Machine-learning estimates, not calculations

surrogate r²SCAN+rVV10 gives Au (110)/MnIr (110) an interfacial work of separation of 3.3 J/m^2.
surrogate r²SCAN+rVV10 predicts that Pnma LaLuO3(100) on Pm-3m CsAu(110) has an interfacial work of separation of 0.8 J/m^2.
surrogate r²SCAN+rVV10 predicts that Ca2Sn (100)/BeO (10-10) has an interfacial work of separation of 0.9 J/m^2.
surrogate r²SCAN+rVV10 gives P-3m1 Co2AlSi2(01-11) on Pm-3m TiRe(111) an interfacial work of separation of 4.6 J/m^2.
surrogate r²SCAN+rVV10 gives I-42d AgAlS2(101) on R3m BaTiO3(11-20) an interfacial work of separation of 1.1 J/m^2.
surrogate r²SCAN+rVV10 gives CdF2 (111)/Li2O (111) an interfacial work of separation of 0.5 J/m^2.
surrogate r²SCAN+rVV10 gives Pt3Sn(111) on ZrO2(101) (tetragonal zirconia structure) (remark: this method failed a lab check: a work of adhesion's change between two substrates) an interfacial work of separation of 0.9 J/m^2.
surrogate r²SCAN+rVV10 predicts that Nb3S4 (11-20)/Ag2BaGeS4 (100) (remark: this method failed a lab check: work of separation) has an interfacial work of separation of 0.6 J/m^2.
surrogate r²SCAN+rVV10 predicts that CuGaS2 (110)/Mg2Si (110) has an interfacial work of separation of 1 J/m^2.
surrogate r²SCAN+rVV10 gives Ti2GaN (10-10)/In (101) an interfacial work of separation of 1.5 J/m^2.
surrogate r²SCAN+rVV10 gives Os (10-11)/ZrIr3 (110) an interfacial work of separation of 5.6 J/m^2.
surrogate r²SCAN+rVV10 gives cubic La (110)/Ru (10-11) an interfacial work of separation of 3.7 J/m^2.
surrogate r²SCAN+rVV10 gives Pnma LaYO3(100) on P21/m TiS3(001) an interfacial work of separation of 0.6 J/m^2.
surrogate r²SCAN+rVV10 gives PaN (100)/Ir3Ge7 (100) an interfacial work of separation of 2.6 J/m^2.
surrogate r²SCAN+rVV10 predicts that Ba4Sb2O (001)/polar orthorhombic ZrO2 (100) has an interfacial work of separation of 0.9 J/m^2.
surrogate r²SCAN+rVV10 predicts that CuS2 (100)/Ba2SnO4 (001) (remark: this method failed a lab check: work of separation) has an interfacial work of separation of 0.5 J/m^2.
surrogate r²SCAN+rVV10 gives CdCN2 (01-12)/PbSe (110) an interfacial work of separation of 0.5 J/m^2.
surrogate r²SCAN+rVV10 gives Cu (111)/Pd2Si (10-10) an interfacial work of separation of 3.1 J/m^2.
surrogate r²SCAN+rVV10 predicts that ScSi (010)/monoclinic Al2O3 (100) (remark: this method failed a lab check: work of separation) has an interfacial work of separation of 0.7 J/m^2.
surrogate r²SCAN+rVV10 gives Ge (110)/Pb3O4 (100) an interfacial work of separation of 1.8 J/m^2.
surrogate r²SCAN+rVV10 predicts that ZrMo2 (100)/Cs (100) has an interfacial work of separation of 0.9 J/m^2.
surrogate r²SCAN+rVV10 gives Ni (111)/SrMg2N2 (0001) (remark: this method failed a lab check: work of separation) an interfacial work of separation of 1.6 J/m^2.
surrogate r²SCAN+rVV10 gives HfSe3 (001)/ZnGeP2 (110) an interfacial work of separation of 0.4 J/m^2.
surrogate r²SCAN+rVV10 gives Li (110)/HfSi (001) an interfacial work of separation of 2 J/m^2.